# A fitted model's guesses for known or invented materials (not first-principles results)

GeSc₂NiS₆ (R3); ML-r2SCAN; vibrational free energy (600 K) -113 meV/atom
InAlPo₃ (Cmc2₁); ML-r²SCAN+rVV10; zero point energy 21 meV/atom
Hf₂AsPWO₁₂ (P2₁/c); ML-r2SCAN; predicted least direct gap 3.8 eV
Ti3PdN4 (Immm); ML-r2SCAN; resistivity times mean free path along worst axis 47 ×10⁻¹⁶ Ω m²
junction between InGaP (In content 93.75%) and AlAs on GaAs(001); ML-HSE06 with spin–orbit coupling; predicted first layer's gap 1.4 eV
KCdMnCl₆ (C2); ML-r²SCAN+U+rVV10 shifted to the HSE06 gap; birefringence at long wavelengths 0.17
Cs2Sr5F12 (Imma); ML-r²SCAN and HSE06; reflectance below the gap 0.033
Ge₃TeSe₂ (R3̄); ML-r²SCAN+rVV10; bulk over shear modulus 1.4
CaO₂(001) deposited on As₂Se₃(001) [C2/m]; ML-r²SCAN+rVV10 with HSE06 band edges; conduction offset (film less substrate) 2.8 eV
Sc₄Ir₃Zn (Cmc2₁); ML-r2SCAN; interband ε2 (0.5 eV) 58
CrCoIr₂ (Cmcm); ML-r2SCAN; reflectance (450 nm) 65 %
HgSbTe₂ (P1̄); ML-r²SCAN+rVV10; minimum lattice thermal conductivity 0.25 W/(m K)
RaMnO₃ (P6₃/mmc); ML-r²SCAN+U; vibrational free energy (1000 K) -251 meV/atom
MgTa₄N₂O₆ (C2/m); ML-r2SCAN; cohesive energy 7.0 eV/atom
BaV₂SiO₈ (C2/m); ML-r²SCAN shifted to the HSE06 gap; onset of direct absorption at 1 per μm 4.8 eV
BaNa2Se2 (Pnma); ML-r2SCAN; zero point energy 23 meV/atom